Estimates from a network trained on simulations for possibly hypothetical materials (not simulated directly)

Task: estimate the ML-r2SCAN meta-GGA result for Y4Hf3ZrSi6Sn8Ge2 (space group R3, #146).
Answer: volume-specific absorption cross-section σ_abs/V of a small sphere in H₂O (400–700 nm) 11.6 μm²/μm³

Task: estimate the ML-r2SCAN meta-GGA result for BaMo2GaGe (space group P4/nmm, #129).
Answer: reflectance at a wavelength of 650 nm 51.1 %

Q: What does ML-r²SCAN+U give for RbSrGaF6 (space group Imma, #74)?
A: The electron effective mass along the c axis is 0.59 mₑ.

Q: What does ML-PBEsol+U give for Nd5V2O12 (space group C2, #5)?
A: The effective d_33 along the optimum direction is 8.8 pC/N.

Q: What does ML-r²SCAN + spin-orbit coupling give for KBO2 (space group C2/m, #12)?
A: The linear-in-k valence-band spin-splitting parameter is 0.0000 eV Å.

Task: estimate the ML-r²SCAN+rVV10 result for AgBTe2 (space group Ibam, #72).
Answer: DOS at E_F 0.100 per eV per atom

Task: estimate the ML-r²SCAN + spin-orbit coupling result for Ba8SrSc6N12 (space group Pm-3m, #221).
Answer: valence-band spin splitting 0.00 meV

Q: What does ML-r²SCAN+rVV10 with HSE06 band edges give for C on Sb's site in Ga2AlSb3 (space group I-4m2) (in the growth that favours it most) (remark: further charges may be stable)?
A: The E_form at the VBM (q = -1) is 2.54 eV.